Estimated by a model fitted to DFT

| Compound | Symmetry | Case | Theory | Remark | Result |
|---|---|---|---|---|---|
| bixbyite In$_2$O$_3$ | - | I–Mg complex (I$_\text{O}$–Mg$_\text{In}$) | ML-estimated HSE | shallow levels aren't counted | (2+/0) defect level below the bottom of the conduction band 1.49 eV |
| α-Al2O3 | R-3c | Ca on Al's site next to Sn on Al's site | ML-predicted HSE | shallow levels aren't counted | (2+/+) defect level below the bottom of the conduction band 7.79 eV |